Sb₃SiTe₄ in I4̄2m / ML-r²SCAN / K0: 30.6 GPa
Tl₂BiTe in Cmcm / ML-r²SCAN / K0: 27.9 GPa
Al₂V₆Mg₂C₃ in P3̄m1 / ML-GGA-PBEsol / K0: 135 GPa
CaBi₆O₂₀As₄ in P1̄ / ML-r²SCAN / K0: 61 GPa
C9H18Hf4O6 in P1 / ML-r²SCAN+rVV10 / K0: 21.3 GPa
Fe₂AlP₃S₁₂ in P1̄ / ML-r²SCAN+rVV10 / K0: 20.0 GPa
Mo₈Ti₄Pd in P3m1 / ML-r²SCAN / K0: 211 GPa
Mn₁₀Nb₉SnB₁₂Ir₂ in Amm2 / ML-r²SCAN / K0: 205 GPa
Cu₃AuSr₄ in Pmm2 / ML-r²SCAN / K0: 32.3 GPa
Sc₄Ca₃O₉ in C2 / ML-r²SCAN / K0: 146 GPa
AuTh₂ in I4/mmm / ML-r²SCAN / K0: 82 GPa
Zr₃Te in Cmcm / ML-r²SCAN / K0: 105 GPa